Estimates from a network trained on simulations (not first-principles results):

ML-DFT (r2SCAN) run on As3In2Hf2 (space group C2/m) finished: atomisation energy per atom including spin-orbit effects = 4.23 eV atom⁻¹
ML-r²SCAN+rVV10 run on Li2SnCl6 (space group R-3) finished: atomisation energy per atom including spin-orbit effects = 3.21 eV atom⁻¹
ML-DFT (r2SCAN) run on Ta3Ti11CoSi9 (space group P-3m1) finished: atomisation energy per atom including spin-orbit effects = 5.75 eV atom⁻¹
ML-r²SCAN+rVV10 run on In7SnBi2 (space group P-1) finished: atomisation energy per atom including spin-orbit effects = 2.41 eV atom⁻¹
ML-DFT (r2SCAN) run on Ti2Sc3 (space group C2/c) finished: atomisation energy per atom including spin-orbit effects = 4.25 eV atom⁻¹
ML-DFT (r2SCAN) run on Cu4Rh7 (space group P-1) finished: atomisation energy per atom including spin-orbit effects = 4.73 eV atom⁻¹
ML-DFT (r2SCAN) run on Ba2IrPd3Sb4 (space group P-4m2) finished: atomisation energy per atom including spin-orbit effects = 4.04 eV atom⁻¹
ML-DFT (r2SCAN) run on TiCr2C2 (space group C2/c) finished: atomisation energy per atom including spin-orbit effects = 5.70 eV atom⁻¹
ML-DFT (r2SCAN) run on Y2Fe4Ge3Si (space group P-4m2) finished: atomisation energy per atom including spin-orbit effects = 4.73 eV atom⁻¹
ML-DFT (r2SCAN) run on BaSn4Pd (space group P63mc) finished: atomisation energy per atom including spin-orbit effects = 3.45 eV atom⁻¹
ML-DFT (r2SCAN) run on NaZn3Ir18C4O14 (space group Cmm2) finished: atomisation energy per atom including spin-orbit effects = 5.55 eV atom⁻¹
ML-r²SCAN+rVV10 run on Na2CuH7 (space group C2/c) finished: atomisation energy per atom including spin-orbit effects = 2.41 eV atom⁻¹
ML-DFT (r2SCAN) run on Y3In4 (space group R-3) finished: atomisation energy per atom including spin-orbit effects = 3.61 eV atom⁻¹
ML-DFT (r2SCAN) run on SiIrSe (space group P21/c) finished: atomisation energy per atom including spin-orbit effects = 5.14 eV atom⁻¹
ML-DFT (r2SCAN) run on Y2Al2Sn (space group Immm) finished: atomisation energy per atom including spin-orbit effects = 4.28 eV atom⁻¹
ML-DFT (r2SCAN) run on W2Rh9Al (space group P4/mmm) finished: atomisation energy per atom including spin-orbit effects = 5.88 eV atom⁻¹
ML-DFT (r2SCAN) run on Nd6Th9In2SnSe5 (space group R-3m) finished: atomisation energy per atom including spin-orbit effects = 5.15 eV atom⁻¹
ML-DFT (r2SCAN) run on CuHg2Te5Mo2Ir (space group Fdd2) finished: atomisation energy per atom including spin-orbit effects = 3.15 eV atom⁻¹
ML-DFT (r2SCAN) run on Cs2RbNpO5 (space group Immm) finished: atomisation energy per atom including spin-orbit effects = 4.61 eV atom⁻¹
ML-DFT (r2SCAN) run on In2TiSn (space group P63/mmc) finished: atomisation energy per atom including spin-orbit effects = 3.13 eV atom⁻¹
ML-DFT (r2SCAN) run on Hf2Nb5ZnInHg4 (space group Cmcm) finished: atomisation energy per atom including spin-orbit effects = 3.83 eV atom⁻¹
ML-r²SCAN+rVV10 run on K3Zn3In3PbI14 (space group Fdd2) finished: atomisation energy per atom including spin-orbit effects = 2.27 eV atom⁻¹
ML-DFT (r2SCAN) run on BaAg2Sn (space group Fm-3m) finished: atomisation energy per atom including spin-orbit effects = 3.02 eV atom⁻¹
ML-DFT (r2SCAN) run on BaInMg3 (space group Pnma) finished: atomisation energy per atom including spin-orbit effects = 2.14 eV atom⁻¹
ML-DFT (r2SCAN) run on SrRhIrO6 (space group P312) finished: atomisation energy per atom including spin-orbit effects = 4.79 eV atom⁻¹
ML-DFT (r2SCAN) run on Ir21SnB20 (space group Pm-3m) finished: atomisation energy per atom including spin-orbit effects = 6.38 eV atom⁻¹
ML-r²SCAN+rVV10 run on LaNiRh (space group P3m1) finished: atomisation energy per atom including spin-orbit effects = 5.23 eV atom⁻¹
ML-DFT (r2SCAN) run on Ce2PtSe (space group Cmcm) finished: atomisation energy per atom including spin-orbit effects = 5.49 eV atom⁻¹
ML-DFT (r2SCAN) run on AcLaMoO6 (space group P4/nmm) finished: atomisation energy per atom including spin-orbit effects = 6.47 eV atom⁻¹
ML-DFT (r2SCAN) run on TbTi6Sn4 (space group R-3m) finished: atomisation energy per atom including spin-orbit effects = 4.53 eV atom⁻¹
ML-DFT (r2SCAN) run on TiTaRhPd (space group I-4m2) finished: atomisation energy per atom including spin-orbit effects = 5.84 eV atom⁻¹
ML-DFT (r2SCAN) run on CaZnSiSnAs2O11 (space group P1) finished: atomisation energy per atom including spin-orbit effects = 4.90 eV atom⁻¹